Estimated by a model fitted to DFT

We ran ML-r2SCAN on C in interstitial configuration in charge state -2 in orthorhombic Si2N2O and found that its migration enthalpy is 2.12 eV.
When B on Hf's site next to Te on O's site in monoclinic HfO2 is calculated with estimated HSE06 (remark: shallow levels aren't counted), the distance of the +1/-1 level below the conduction band is 3.18 eV.
We ran ML-HSE06 on N on B's site next to Zr on B's site in bulk hexagonal BN and found that its fixed-charge binding energy (q = -1) is 2.31 eV.
When substitutional Be on the Si site and the O_C substitutional defect side by side in 3C-SiC in F-43m is calculated with surrogate HSE06 (remark: shallow levels aren't counted), the ε(+1/0) referenced to the valence band edge is 0.04 eV.
We ran ML-r2SCAN on Cr migration by the interstitial mechanism in GeO2 in P42/mnm (rutile, charge 0) and found that its migration barrier is 1.13 eV.
When B substituting for Ga immediately neighbouring a single Cl interstitial in β-Ga2O3 is calculated with estimated HSE06 (remark: shallow levels aren't counted), the ε(+2/+1) referenced to the valence band edge is 0.37 eV.
When Be_int carrying total charge +2 in garnet Y3Al5O12 is calculated with estimated r2SCAN, the migration barrier is 1 eV.
We ran ML-predicted r2SCAN on C on As moving with a neighbouring V_As in the 0 charge state in AlAs in F-43m (zinc-blende) and found that its migration barrier is 3.03 eV.
When a complex of Ag on the Zn site and a Ni atom occupying a Zn site in zinc-blende ZnS in F-43m is calculated with surrogate HSE06, the binding energy (positive if they attract) (Ag_Zn(0) + Ni_Zn(0) → Ag_Zn–Ni_Zn(0)) is 0.23 eV.
When interstitial B diffusion in Si in Fd-3m (diamond-cubic, charge +3) is calculated with ML-predicted HSE06, the activation energy for migration is 0.44 eV.
We ran ML-HSE06 on N on the O sublattice and Hf substituting for Zr side by side in zircon, ZrSiO4 (remark: shallow levels aren't counted) and found that its position of the +1/0 level above the VBM is 1.55 eV.
When Ca on the Sn sublattice and Y on the Sn sublattice on neighbouring sites in rutile SnO2 in P42/mnm is calculated with ML-HSE06, the neutral binding energy is 1.28 eV.